formula  symmetry  system  method  remark  result
Mg2SnSiP4  I-4, no. 82  Th substituting for Mg, Δμ at the growth limit of lowest defect ΔHf  ML-r2SCAN with HSE06 band edges  further charges may be stable  midgap formation energy 2.26 eV
(NH4)2MgF4  P21/c, no. 14  -  ML-r2SCAN+rVV10  -  me* 0.53 m_e
nickel hafnium nitride NiHfN2  P63/mmc, no. 194  neutral N vacancy defect, in the nitrogen-rich limit  ML-r2SCAN  -  E_f 1.88 eV
Cu3NbSe2S2  Cmm2, no. 35  Ti substituting for Nb  ML-r2SCAN with HSE06 band edges  further charges may be stable  transition level ε(0/-) measured from the VBM 0.27 eV
zinc(0001) on Hf-ended strontium hafnate (010)  -  -  ML-r2SCAN+rVV10  this method failed a lab check  interface separation energy 0.80 J/m^2
Sr3Y6P2SO18  P-1, no. 2  (112) slab  ML-r2SCAN  -  IP 5.20 eV
junction between lead titanate and CaSn0.25Ti0.75O3, strained to LSAT (001)  -  -  an ML model of a dielectric-dependent hybrid with spin–orbit coupling  this method failed a lab check  conduction-band offset (second layer minus the first layer) 0.45 eV
trigonal Ho2O2Se(0001) on orthorhombic antiperovskite Sr3SiO(010)  -  -  ML-r2SCAN+rVV10  this method failed a lab check  work of separation per unit area 0.90 J/m^2
TiCuB2Pb2O8  P-1, no. 2  -  ML-HSE06+D3  -  formation enthalpy -2.07 eV atom⁻¹
Ge2SeS  R3m, no. 160  -  ML-r2SCAN+rVV10  -  shear modulus 18.8 GPa
amorphous Ge0.9Ga0.1O1.95 on an InGaP2 substrate  -  -  ML-r2SCAN with hybrid band edges  a learned potential made the glass; this method failed a lab check  electron barrier height 0.86 eV
amorphous Ge34As4S32Te30  -  -  ML-r2SCAN  a learned potential made the glass  static relative permittivity εr 14.8
amorphous SiO2/HfO2 with an oxide layer of 75% Ga and 25% P  -  -  ML-r2SCAN  a learned potential made the glass; this method failed a lab check; the HfO2 is largely crystalline  ΔVt -0.002 V
Mg-Pt-Ga compound MgPtGa4  I4/mcm, no. 140  (110) slab  ML-r2SCAN+rVV10  -  work function φ 4.02 eV
TaO (tantalum monoxide)  Pnma, no. 62  (100) slab  ML-r2SCAN  -  work function φ 4.10 eV
a-Ga14Ge27S59  -  -  ML-r2SCAN+D3  a learned potential made the glass  ΔE_form -0.40 eV atom⁻¹
lithium holmium cadmium phosphide LiHoCdP2  P3m1, no. 156  at T = 300 K  ML-r2SCAN  -  lattice thermal conductivity κ_pure of isotopically pure material 3.6 W/m·K
KTb3MgHfO8  P-421m, no. 113  -  ML-r2SCAN  -  shear modulus 57 GPa
tetragonal iron palladium (101) on cubic sodium sulfide (110), fit 2  -  -  ML-r2SCAN+rVV10  this method failed a lab check  work of separation per unit area 1.05 J/m^2
cubic beryllium selenide (110)/tetragonal InGaAs2(100) [zincblende (110)] heterostructure  -  -  ML-r2SCAN+rVV10 with HSE06 band edges  -  valence-band offset (film minus the substrate) -1.25 eV
yttrium cobalt platinum boride Y12Co35PtB24  Cmmm, no. 65  -  ML-r2SCAN  -  bulk modulus 204 GPa
aluminum chromium nitride AlCr2N3  P-3m1, no. 164  -  ML-r2SCAN+rVV10  -  shear modulus 210 GPa
Zn2SnO4  R-3  (01-12) surface  ML-PBEsol  -  γ_surf 0.92 J/m^2
a-Si0.79Te0.21O1.063N0.624  -  -  ML-r2SCAN+rVV10  a learned potential made the glass  per-atom formation energy -1.90 eV atom⁻¹
Zn0.875Cd0.125Se/Ge on Zn0.875Cd0.125Se(001)  -  -  ML-HSE06 with spin–orbit coupling  this method failed a lab check  valence-band offset (first layer minus the second layer) -1.45 eV
P63mc CdSe(10-10) on P63mc AlN(11-20)  -  -  ML-r2SCAN+rVV10 with HSE06 band edges  -  valence-band offset (film minus the substrate) 1.26 eV
orthorhombic divanadium carbide (010) on rhombohedral CaSnF6(01-12)  -  -  ML-r2SCAN+rVV10  this method failed a lab check  work of separation per unit area 2.59 J/m^2
cobalt tantalum vanadium oxide Co2TaVO6  R3, no. 146  -  ML-HSE06  -  predicted band-gap energy 2.74 eV
Lu4Ti2S5O5  C2, no. 5  -  ML-r2SCAN, quasi-harmonic to first order  -  direction-averaged linear expansion coefficient αL(300 K) computed with the r2SCAN functional 8.5 ppm/°C
lithium indium scandium sulfide Li2InScS4  I-4, no. 82  -  ML-r2SCAN  -  hole effective mass mh* 2.06 m_e
amorphous Si74Ti19Y7 oxide  -  -  an ML model of a learned potential  -  mass per unit volume 2.54 g/cm3
copper silver rhodium chloride CuAgRh4Cl2  R-3m, no. 166  -  ML-r2SCAN  -  formation enthalpy -0.11 eV atom⁻¹